Approximate values from a learned model for known or invented materials:

1. Tl2Bi2(SO3)3F2 (space group Cm), F_i migration, ion charge: -1, path: the easiest: ML-r2SCAN on a learned potential's paths migration barrier 0.35 eV
2. CsTbS2 (space group P63/mmc), S migration by the vacancy mechanism, charge: -2, path: the easiest: ML-HSE06 on a learned potential's paths migration barrier 1.27 eV
3. BaDyAgSe3 (space group Cmcm), silver vacancy hopping, ion charge: 1, path: the easiest: ML-r2SCAN+rVV10 on a learned potential's paths migration barrier 1.47 eV
4. VMo3C4 (space group I4/mmm), carbon vacancy hopping, path: the easiest: ML-r2SCAN on a learned potential's paths migration barrier 2.22 eV
5. Mg3(BH4)3(BO3) (space group Cmc2_1), Mg_i migration, ion charge: 2, path: the easiest: ML-HSE06 on a learned potential's paths migration barrier 1.25 eV
6. Mg8Se7S (space group F-43m), magnesium vacancy hopping, ion charge: 2, path: the easiest: ML-HSE06 on a learned potential's paths migration barrier 0.81 eV
7. MnCo3Ga4 (space group I4/mmm), cobalt vacancy hopping, path: the easiest: ML-r2SCAN on a learned potential's paths migration barrier 1.53 eV
8. La2Te3 (lanthanum(III) telluride) (space group Fddd), lanthanum vacancy hopping, ion charge: 3, path: the easiest: ML-r2SCAN+rVV10 on a learned potential's paths migration barrier 1.26 eV